ML-r2SCAN meta-GGA gives the iron nickel antimonide Fe$_3$Ni$_4$Sb$_4$ (space group P$\bar{4}$3m, #215) an estimated band gap of 0.0 eV. ML-r2SCAN+U predicts that the copper tantalum molybdenum oxide Cu$_2$TaMoO$_6$ (space group P2$_1$/c, #14) has an electron effective mass of 0.8 m_e.